Estimates, from a fitted model

ML-estimated room-temperature thermal conductivity [W/(m K)]:
Na<sub>2</sub>Sn<sub>5</sub>S<sub>6</sub>: 0.9
Fe<sub>3</sub>NiP<sub>8</sub>: 15
HgSnP0.14As1.86: 1.3
Si5Be6Ag3: 28
Y<sub>2</sub>Lu<sub>4</sub>Ge<sub>4</sub>O<sub>17</sub>: 3.3
Ca<sub>1.004</sub>Cd<sub>0.982</sub>Fe<sub>0.011</sub>Mn<sub>0.003</sub>C<sub>1.98</sub>Se<sub>0.02</sub>O<sub>6</sub>: 3.7
MgSb (Pbca): 2.9
Rb<sub>6</sub>FeCo<sub>2</sub>AgCl<sub>14</sub>: 0.74